# Neural-network predictions for possibly hypothetical materials

Crystal	Space group	System	Theory	Remark	Result
ScNiAs	P63mc	(21-30) surface	ML-r2SCAN	-	surface formation energy 1.60 J/m2
a-Sn11Mg10Se79	-	-	ML-r2SCAN+rVV10	a learned potential made the glass	Young modulus 18.6 GPa